Neural-network predictions for possibly hypothetical materials (not simulated directly):

ML-r2SCANh predicts that Ba₂SiP₄ in I-42d, tetragonal has a static permittivity of 14. ML-r2SCAN and r2SCAN+rVV10 gives C₁₅H₆F₄INO in P2₁, monoclinic a static permittivity of 4.0. ML-r²SCAN gives Ag2MgCl4 in Pbam a static permittivity of 9. ML-r2SCAN and r2SCAN+rVV10 gives ZrSnTe₄ in Cmc2₁, orthorhombic a static permittivity of 17. ML-r²SCAN gives BaZnAs₂O₇ in P2₁/c, monoclinic a static permittivity of 9. ML-r2SCAN+U and HSE06 predicts that AcFePuO₆ in P312, trigonal has a static permittivity of 20. ML-r²SCAN gives Be2CdSnS4 in Pmn21 a static permittivity of 14. ML-r2SCANh predicts that SrWO4 in I41/a has a static permittivity of 9. ML-r²SCAN gives NaCN in Pmmn, orthorhombic a static permittivity of 4.4. ML-r²SCAN gives Pr₄MgNiS₄O₄ in P-3m1, trigonal a static permittivity of 20. ML-r2SCAN and r2SCAN+rVV10 predicts that Rb₄Tl₂MoSe₆ in P4mm, tetragonal has a static permittivity of 9. ML-r²SCAN gives FeAgO2 in Cm a static permittivity of 14.